Surrogate-model predictions

wurtzite GaN (space group P63mc), Be on Ga's site next to P on Ga's site by surrogate DFT-HSE06 → binding energy (positive if they attract) (Be_Ga(-1) + P_Ga(+2) → Be_Ga–P_Ga(+1)) 1.01 eV
baddeleyite-type hafnium(IV) oxide, Na<sub>Hf</sub>-C<sub>i</sub> pair by ML-DFT-HSE06 → binding energy (positive if they attract) (Fermi level at the host's own trapped hole's level) 0.83 eV